{"compound": "CaZr4Bi3", "space_group": "No. 123", "method": "ML-r2SCAN+rVV10", "ρ_0λ product [×10⁻¹⁶ Ω m²]": 24.8}
{"compound": "Nb3Al4", "space_group": "No. 148", "method": "ML-DFT-r2SCAN", "ρ_0λ product [×10⁻¹⁶ Ω m²]": 19.4}